Estimates, from a fitted model

# ML-estimated Debye temperature θ_D [K]
FePbSe2: 162
Ti3W: 235
Mg2C: 795
Au0.15Cu0.15Te0.686Be0.014: 185
MgS1.4Se0.6: 380
Sr2PrIrO6: 365
Sc0.4Mn0.6: 391
AgZr2O4: 373